Estimated by a model fitted to DFT

* film of Cu6Sn5(110) on iron diphosphide (101): estimated r2SCAN+rVV10 (remark: this method failed a lab check: work of separation) work of separation 1.98 J/m²